Estimates for ideal, clean interfaces

* F-43m CdSe(100) covered by Fm-3m ErSb(100): ML-estimated r2SCAN+rVV10 (remark: this method failed a lab check: work of separation) interfacial work of separation 1 J m⁻²